Estimates for ideal, clean interfaces

Task: estimate the ML-predicted r²SCAN+rVV10 result for wurtzite-derived Mg2PN3(100) with a hexagonal lithium peroxide (0001) overlayer.
Answer: W_sep 1.21 J m⁻²

Task: estimate the ML-predicted r²SCAN+rVV10 result for cubic copper tantalum selenide (110) with an orthorhombic lead zirconate (100) overlayer.
Answer: W_sep 0.55 J m⁻²

Q: What does ML-predicted r²SCAN+rVV10 give for P63/mmc Ti(10-10) on P63/mmc Be(10-11)?
A: The W_sep is 3.79 J m⁻².

Q: What does ML-predicted r²SCAN+rVV10 give for cubic silver bromide (100) with a hexagonal copper scandium oxide (10-10) overlayer?
A: The W_sep is 0.57 J m⁻².

Task: estimate the ML-predicted r²SCAN+rVV10 result for I41/amd Sn(110) on Fm-3m ZrN(100).
Answer: W_sep 1.42 J m⁻²

Task: estimate the ML-predicted r²SCAN+rVV10 result for tetragonal Zr3Si(100) with a hexagonal scandium diboride (11-20) overlayer.
Answer: W_sep 4.06 J m⁻²

Task: estimate the ML-predicted r²SCAN+rVV10 result for I4/mcm TiSb2(112) on Fd-3m YRh2(111).
Answer: W_sep 3.38 J m⁻²

Task: estimate the ML-predicted r²SCAN+rVV10 result for P63/mmc C(0001) on Pm-3m YPd3(100).
Answer: W_sep 0.73 J m⁻²

Task: estimate the ML-predicted r²SCAN+rVV10 result for M-LiTa3O8(110) with a cubic PtAl(100) overlayer (remark: this method failed a lab check: work of separation).
Answer: W_sep 0.85 J m⁻²

Q: What does ML-predicted r²SCAN+rVV10 give for the indium(101)/Mo-terminated trimolybdenum silicide (110) interface (remark: this method has passed no lab check, and failed one on pairs that react)?
A: The W_sep is 3 J m⁻².

Q: What does ML-predicted r²SCAN+rVV10 give for cubic hafnium oxide (111) with a rhombohedral NaScO2(0001) overlayer?
A: The W_sep is 0.53 J m⁻².

Q: What does ML-predicted r²SCAN+rVV10 give for cubic ceria(111) with a delafossite PtCoO2(0001) overlayer (remark: this method failed a lab check: work of separation)?
A: The W_sep is 2.79 J m⁻².

Q: What does ML-predicted r²SCAN+rVV10 give for bcc lithium(100) with a tetragonal dicobalt boride (211) overlayer?
A: The W_sep is 2.57 J m⁻².

Task: estimate the ML-predicted r²SCAN+rVV10 result for Pm-3m LaPd3(111) on Pnma Nb2C(100).
Answer: W_sep 3.3 J m⁻²

Task: estimate the ML-predicted r²SCAN+rVV10 result for P-31m BaSb2O6(11-20) on Amm2 BaTiO3(100).
Answer: W_sep 1.14 J m⁻²

Task: estimate the ML-predicted r²SCAN+rVV10 result for the strontium(001)/divanadium carbide (111) interface (remark: this method has passed no lab check, and failed one on pairs that react).
Answer: W_sep 1.83 J m⁻²

Q: What does ML-predicted r²SCAN+rVV10 give for Immm V3B4(001) on P4/mmm PdHg(101)?
A: The W_sep is 3.14 J m⁻².

Q: What does ML-predicted r²SCAN+rVV10 give for Fm-3m ThSe(100) on I4mm Pb2ZrTiO6(110) [perovskite (100)] (remark: this method failed a lab check: work of separation)?
A: The W_sep is 2.32 J m⁻².

Q: What does ML-predicted r²SCAN+rVV10 give for A15 Nb3Te(110) with a cubic iridium(100) overlayer?
A: The W_sep is 6.18 J m⁻².

Task: estimate the ML-predicted r²SCAN+rVV10 result for rhombohedral KLaO2(0001) with a cubic HfPdSn(100) overlayer.
Answer: W_sep 0.52 J m⁻²

Task: estimate the ML-predicted r²SCAN+rVV10 result for Fm-3m HfN(100) on Fm-3m SnTe(100) (remark: this method failed a lab check: work of separation).
Answer: W_sep 1.53 J m⁻²

Task: estimate the ML-predicted r²SCAN+rVV10 result for pyrite-type palladium diantimonide (100) with a rhombohedral nickel carbide (10-14) overlayer.
Answer: W_sep 2.8 J m⁻²

Task: estimate the ML-predicted r²SCAN+rVV10 result for Cmce Ga(100) on Fm-3m MnS(100) (remark: this method failed a lab check: work of separation).
Answer: W_sep 0.67 J m⁻²

Task: estimate the ML-predicted r²SCAN+rVV10 result for rhombohedral RbLaO2(10-14) with a hexagonal hafnium diboride (11-20) overlayer (remark: this method failed a lab check: work of separation).
Answer: W_sep 1.25 J m⁻²